Crystal & Theory & Remark & Elastic modulus [GPa] \\
\hline
amorphous Ag–Te–Se–S (29 at.% Ag, 26 at.% Te, 35 at.% Se and 10 at.% S) & ML-r2SCAN+rVV10 & a learned potential made the glass & 30 \\
amorphous Ge–Sb–Se (21 at.% Ge, 22 at.% Sb and 57 at.% Se) & ML-r2SCAN+rVV10 & a learned potential made the glass & 20 \\
amorphous SiBON (22.7 at.% Si, 15.8 at.% B, 46.8 at.% O and 14.8 at.% N) & ML-r2SCAN+rVV10 & a learned potential made the glass & 73 \\
amorphous Si70Fe30 oxynitride with 30% N & ML-r2SCAN+rVV10 & a learned potential made the glass & 110 \\
amorphous niobium silicon zirconium oxide (Si/(Nb+Si+Zr) = 0.17, Zr/(Nb+Si+Zr) = 0.06) & ML-r2SCAN+rVV10 & a learned potential made the glass & 65 \\
amorphous Ge–Sb–S (29 at.% Ge, 43 at.% Sb and 28 at.% S) & ML-r2SCAN+rVV10 & a learned potential made the glass & 35 \\
amorphous tin indium hafnium oxide (In/(Sn+In+Hf) = 0.35, Hf/(Sn+In+Hf) = 0.14) & ML-r2SCAN+rVV10 & a learned potential made the glass & 124 \\
amorphous In–Te (21 at.% In and 79 at.% Te) & ML-r2SCAN+rVV10 & a learned potential made the glass & 22 \\
amorphous Ge41As21Te38 & ML-r2SCAN+rVV10 & a learned potential made the glass & 31 \\
amorphous N–O (96 at.% N and 4 at.% O, density 3.090 g/cm³) & ML-r2SCAN+rVV10 & a learned potential made the glass & 392 \\
amorphous Cr67Zr25Al8 oxide & ML-r2SCAN+rVV10 & a learned potential made the glass & 58 \\
amorphous Hf83Zr9Al8 oxide & ML-r2SCAN+rVV10 & a learned potential made the glass & 152 \\
amorphous Co–P (93 at.% Co and 7 at.% P) & ML-r2SCAN meta-GGA & a learned potential made the glass; the modulus is about 15% above a fully relaxed glass's & 157 \\
amorphous Si:H (52 at.% H, density 1.802 g/cm³) & ML-r2SCAN+rVV10 & a learned potential made the glass & 47 \\
amorphous Zr54N46 & ML-r2SCAN meta-GGA & a learned potential made the glass; the modulus is about 15% above a fully relaxed glass's & 184 \\
amorphous bismuth magnesium indium oxide (Mg/(Bi+Mg+In) = 0.21, In/(Bi+Mg+In) = 0.11) & ML-r2SCAN+rVV10 & a learned potential made the glass & 53 \\
amorphous Si54B24Sr13Zr9 oxide & ML-r2SCAN+rVV10 & a learned potential made the glass & 56 \\
amorphous tantalum lanthanum niobium magnesium oxide (La/(Ta+La+Nb+Mg) = 0.14, Nb/(Ta+La+Nb+Mg) = 0.12, Mg/(Ta+La+Nb+Mg) = 0.07) & ML-r2SCAN+rVV10 & a learned potential made the glass & 87 \\
amorphous silicon aluminum germanium oxide (Al/(Si+Al+Ge) = 0.13, Ge/(Si+Al+Ge) = 0.07) & ML-r2SCAN+rVV10 & a learned potential made the glass & 68 \\
amorphous Li89Zr7Si4 oxide & ML-r2SCAN+rVV10 & a learned potential made the glass & 80 \\
amorphous AlBON (37.3 at.% Al, 4.6 at.% B, 48.8 at.% O and 9.3 at.% N) & ML-r2SCAN+rVV10 & a learned potential made the glass & 164 \\
amorphous Fe–Co–P–O (45 at.% Fe, 26 at.% Co, 15 at.% P and 14 at.% O) & ML-r2SCAN meta-GGA & a learned potential made the glass; the modulus is about 15% above a fully relaxed glass's & 136 \\
amorphous aluminum zinc silicon oxide (Zn/(Al+Zn+Si) = 0.28, Si/(Al+Zn+Si) = 0.06) & ML-r2SCAN+rVV10 & a learned potential made the glass & 127 \\
amorphous HfAlON (24.1 at.% Hf, 13.6 at.% Al, 49.9 at.% O and 12.5 at.% N) & ML-r2SCAN+rVV10 & a learned potential made the glass & 162 \\